Output of a DFT surrogate for known or invented materials (not simulated directly).

PrCd2Sn (I4/mmm), (114)-oriented surface by an ML model of the study of adsorption in HSE06 (starting from r²SCAN's structures) => E_ads(H) from HSE06 -0.09 eV
Sc3AsP2 (P-3m1), (01-12)-oriented surface by ML-RPBE => S adsorption energy (RPBE) -0.50 eV
Y2Sc2Sn2O (I4/mmm), (110)-oriented surface by ML-RPBE => Cl adsorption energy (RPBE) -2.87 eV
ZnAlCrS4 (P3m1), (10-10)-oriented surface by ML-RPBE => H adsorption energy (RPBE) 0.38 eV
Cd3ZnS4 (I-42m), (112)-oriented surface by ML-RPBE => CO adsorption energy (RPBE) -0.20 eV
Ca2Mg7CuTe9 (R3m), (0001)-oriented surface by an ML model of the study of adsorption in HSE06 (starting from r²SCAN+rVV10's structures) => E_ads(H) from HSE06 -0.20 eV
BaNi6Ge4 (R-3m), (01-18)-oriented surface by ML-BEEF-vdW, on RPBE's structures => E_ads(O) from BEEF-vdW -0.53 eV
Zr2TiN2 (C2/m), (010)-oriented surface by an ML model of the study of adsorption in HSE06+D4 (starting from r²SCAN's structures) => O* adsorption energy ΔE_ads (hybrid DFT, HSE06+D4) -3.09 eV
SmIn2Ga2 (I4/mmm), (101) surface by ML-RPBE => O adsorption energy (RPBE) -0.85 eV
SnMo6S8 (R-3), (11-20)-oriented surface by ML-RPBE => O adsorption energy (RPBE) 0.46 eV
Fe3As (I-4), (100)-oriented surface by ML-r2SCAN meta-GGA => energy of hydrogen adsorption with the regularized-restored SCAN (r²SCAN) functional -0.50 eV
TiNi5Be2 (Cmmm), (110)-oriented surface by ML-RPBE => CO adsorption energy (RPBE) -1.65 eV
Y7ZnNi5Ge11 (P6/mmm), (0001) surface by ML-RPBE => H2O adsorption energy (RPBE) -0.63 eV
Fe4Ni15Sr (P4/mmm), (001)-oriented surface by ML-r2SCAN meta-GGA => energy of hydrogen adsorption with the regularized-restored SCAN (r²SCAN) functional -0.53 eV
zirconium(III) nitride (Fm-3m), (110)-oriented surface by an ML model of the study of adsorption in HSE06 (starting from r²SCAN's structures) => E_ads(H) from HSE06 -0.72 eV
LuMnC2 (P4/nmm), (001)-oriented surface by ML-RPBE => CO adsorption energy (RPBE) -1.07 eV